# Predictions of a model fitted to DFT for materials that may not exist

ML-r2SCAN gives Ga15Ir (P2_12_12_1) a reflectivity at the bottom of the spectral dip of 69.8 %.

ML-r2SCAN gives Ti3ZrSi2P2 (P3m1) a reflectivity at the bottom of the spectral dip of 45.0 %.

ML-r2SCAN+rVV10 gives BaNiSe3Y (Cmcm) a reflectivity at the bottom of the spectral dip of 19.6 %.

ML-r2SCAN predicts that AgPtY (P-1) has a reflectivity at the bottom of the spectral dip of 42.0 %.

ML-r2SCAN predicts that BLi2Ru2Si2 (I4/mmm) has a reflectivity at the bottom of the spectral dip of 37.0 %.

ML-r2SCAN gives Ba5Mn2Sb3Si (P-6m2) a reflectivity at the bottom of the spectral dip of 32.0 %.

ML-r2SCAN gives GeScZr (P4/nmm) a reflectivity at the bottom of the spectral dip of 44.9 %.

ML-r2SCAN predicts that Al3Ga3Ge4La6Zn2 (Cm) has a reflectivity at the bottom of the spectral dip of 50.3 %.

ML-r2SCAN+rVV10 gives CsIr3Si3Th (P4/nmm) a reflectivity at the bottom of the spectral dip of 34.3 %.

ML-r2SCAN gives Al2Zr5N3 (R-3m) a reflectivity at the bottom of the spectral dip of 53.1 %.

ML-r2SCAN gives Ga3TaRh4 (R-3m) a reflectivity at the bottom of the spectral dip of 44.5 %.

ML-r2SCAN gives La5Rh3 (I4/mcm) a reflectivity at the bottom of the spectral dip of 51.9 %.

ML-r2SCAN predicts that Pd2ScSi2 (I4/mmm) has a reflectivity at the bottom of the spectral dip of 40.1 %.

ML-r2SCAN gives BaNi2Sb2 (I4/mmm) a reflectivity at the bottom of the spectral dip of 27.9 %.

ML-r2SCAN predicts that Ba2Bi2Tl (Immm) has a reflectivity at the bottom of the spectral dip of 41.1 %.

ML-r2SCAN predicts that Cr2MnZn (Fm-3m) has a reflectivity at the bottom of the spectral dip of 39.9 %.

ML-r2SCAN gives AlPd12V3 (P4/mmm) a reflectivity at the bottom of the spectral dip of 59.3 %.

ML-r2SCAN predicts that Ba4CuGa3 (Pmm2) has a reflectivity at the bottom of the spectral dip of 41.9 %.

ML-r2SCAN gives Pt2Cu3Sn (C2/m) a reflectivity at the bottom of the spectral dip of 49.2 %.

ML-r2SCAN gives Ce2LaN3 (Immm) a reflectivity at the bottom of the spectral dip of 20.8 %.

ML-r2SCAN predicts that Au7BiCr (Pm) has a reflectivity at the bottom of the spectral dip of 56.5 %.

ML-r2SCAN predicts that Ge3IrN (Pm-3m) has a reflectivity at the bottom of the spectral dip of 36.0 %.

ML-r2SCAN predicts that Mo2PdSnTi4 (Fm-3m) has a reflectivity at the bottom of the spectral dip of 54.0 %.

ML-r2SCAN gives HfNbRhTa (F-43m) a reflectivity at the bottom of the spectral dip of 56.7 %.